Surrogate-model predictions

C2/m Ta2Te3(20-1) on P-3m1 CaMg2As2(10-11) | estimated r2SCAN+rVV10 (remark: this method failed a lab check: work of separation) | W_sep: 0.43 J/m^2
Ni(111)/Zr-terminated SrZrO3(101) stack | estimated r2SCAN+rVV10 (remark: this method failed a lab check: a work of adhesion's change between two substrates) | W_sep: 1.6 J/m^2
cubic ScPt(110) deposited on hexagonal TaSi2(0001) | estimated r2SCAN+rVV10 | W_sep: 3.24 J/m^2
P6/mmm ScB2(10-11) on I4/mcm Mo5Si3(110) | estimated r2SCAN+rVV10 | W_sep: 3.83 J/m^2
cubic FeNi3(111) deposited on cubic PbSe(111) | estimated r2SCAN+rVV10 (remark: this method failed a lab check: work of separation) | W_sep: 0.96 J/m^2
monoclinic AlGa3N4(010) [wurtzite (11-20)] deposited on orthorhombic MgSiN2(010) | estimated r2SCAN+rVV10 | W_sep: 4.61 J/m^2
orthorhombic ScSi(001) deposited on face-centered cubic Pb(110) | estimated r2SCAN+rVV10 | W_sep: 1.38 J/m^2
Im-3m Cr(100) on Im-3 IrAs3(100) | estimated r2SCAN+rVV10 (remark: this method failed a lab check: work of separation) | W_sep: 3.12 J/m^2
monoclinic NbTe2(10-1) deposited on α-GaF3(10-14) | estimated r2SCAN+rVV10 (remark: this method failed a lab check: work of separation) | W_sep: 0.46 J/m^2
cubic MgAg(110) deposited on hexagonal Zn(0001) | estimated r2SCAN+rVV10 | W_sep: 1.51 J/m^2
hexagonal MoC(10-10) deposited on orthorhombic Sb2Se3(100) | estimated r2SCAN+rVV10 (remark: this method failed a lab check: work of separation) | W_sep: 1.03 J/m^2
tetragonal CoGa3(001) deposited on hexagonal Be(0001) | estimated r2SCAN+rVV10 | W_sep: 2.78 J/m^2